Surrogate-model predictions

## cementite-type Cr3C (011)/trigonal Sc2C (01-11)
ML-predicted r2SCAN+rVV10 results
ideal work of separation (W_sep): 3.78 J/m2